- K0.5Ag0.5Ta0.75Nb0.25O3/SrZr0.25Hf0.75O3 on Ba0.5Pb0.5SnO3(001): an ML model of a dielectric-dependent hybrid with spin–orbit coupling (remark: this method failed a lab check) conduction-band edge of SrZr₀.₂₅Hf₀.₇₅O₃ above that of K₀.₅Ag₀.₅Ta₀.₇₅Nb₀.₂₅O₃ 2.39 eV